{"formula": "AgCu2Bi8As", "sg": "P3m1", "xc": "ML-rev-vdW-DF2", "formation energy [eV/atom]": 0.10}
{"formula": "cubic Y3SbSe3", "sg": "I4132, no. 214", "xc": "ML-r2SCAN meta-GGA", "electron effective mass [m_e]": 0.36}